tetragonal Ba2AgZn3W4 (space group #115) by ML-r2SCAN -> cohesive energy 4.1 eV/atom
orthorhombic CaTlNbO5 (space group #61) by ML-r2SCAN -> cohesive energy 5.5 eV/atom
orthorhombic Cs2Rb2Al2Te2Se4S5 (space group #17) by ML-r2SCAN+rVV10 -> cohesive energy 3.5 eV/atom
monoclinic Sr2SnMoO6 (space group #14) by ML-r2SCAN -> cohesive energy 5.5 eV/atom